These calculated values have been blurred a little, so none is exact

{"formula": "monoclinic hafnium(IV) oxide", "case": "tungsten-for-hafnium substitution adjacent to a sulfur-for-oxygen substitution", "xc": "approximate HSE06", "remark": "some electrons of S_O–W_Hf(-3) may be the host's own; some electrons of W_Hf(-3) may be the host's own; a level of S_O–W_Hf may be missing", "Eb (S_O× + W_Hf′′′ -> (S_O–W_Hf)′′′, isolated defects minus complex) [eV]": 1.4}